Predictions of a model fitted to DFT for materials that may not exist (not calculations):

With ML-DD-RSH-CAM, we obtain for vanadium incorporated on the Ge sublattice in Ag2GeS3 (Cmc21, No. 36) (remark: further charges may be stable) a transition level ε(0/-) measured from the VBM of 1.0 eV.
With ML-r²SCAN+rVV10, we obtain for Ca3Cd2Mg4S9(20-21) (P-3m1, No. 164) an ionization energy of 5.4 eV.